# Neural-network predictions for possibly hypothetical materials (not simulated directly)

compound  symmetry  system  functional  remark  result
SiOI2  Pna21  (120) surface, from the bulk band edges  ML-HSE  -  ionisation energy 7.03 eV
amorphous Zn-doped La2O3 (16 cation % Zn)  -  -  ML-r²SCAN with HSE06's shift  a learned potential made the glass; this method failed a lab check  estimated optical band gap (Tauc) 4.61 eV
TaC(100)/ML HfS2 junction  -  -  ML-r²SCAN+rVV10 with HSE06 band edges  this method failed a lab check  electron barrier height 0.25 eV
Pt6Ge2Sb  P-62m, #189  -  ML-r²SCAN  -  bare plasma frequency ω_pl 4.12 eV
junction between AlAs0.8125Sb0.1875 and AlAs0.5625Sb0.4375 grown on Al0.375Ga0.625As(001)  -  -  ML-HSE06 + SOC  this method failed a lab check  hole barrier from AlAs0.8125Sb0.1875 into AlAs0.5625Sb0.4375 -0.36 eV
junction between AlAs0.0625Sb0.9375 and Zn0.625Cd0.375S0.125Se0.875 grown on InAs(001)  -  -  ML-HSE06 + SOC  this method failed a lab check  electron barrier from AlAs0.0625Sb0.9375 into Zn0.625Cd0.375S0.125Se0.875 -1.00 eV
amorphous Ti-Zr-Hf-Mg-O (cation ratio Ti:Zr:Hf:Mg = 43:26:17:14)  -  -  ML-r²SCAN+rVV10  a learned potential made the glass  mass density (ρ) 5.36 g/cm3
LuB3O6  Cc  -  ML-r²SCAN  -  electronic dielectric permittivity ε_el (r2SCAN meta-GGA) 2.79
Zr2Si contact on CdSe(000-1)  -  -  ML-r²SCAN with HSE06 band edges  this method failed a lab check  electron barrier height 0.05 eV
YGe on ZnTe(001)  -  -  ML-r²SCAN  -  interface energy per unit area -0.29 J m-2
CaMo3Mg2Sb2O12  Pn-3  -  ML-r²SCAN+U and HSE06  -  electronic dielectric constant 4.99
In3CuO2S2 (001)  P-4m2, #115  -  ML-r²SCAN  -  surface energy σ 0.35 J m-2
amorphous Si95Y5 oxide  -  -  ML-r²SCAN  a learned potential made the glass  per-atom formation energy -2.95 eV/atom
AlAs0.75Sb0.25/In0.0625Al0.9375P on Si0.40625Ge0.59375(001)  -  -  ML-HSE06 + SOC  this method failed a lab check  electron barrier from AlAs0.75Sb0.25 into In0.0625Al0.9375P -0.27 eV
TaRu6Fe5  Amm2  -  ML-r²SCAN  -  ΔE_f 0.00 eV/atom
Rh4ZnCuLi2O9  Cm, #8  -  ML-r²SCAN+U  -  bulk modulus K 147 GPa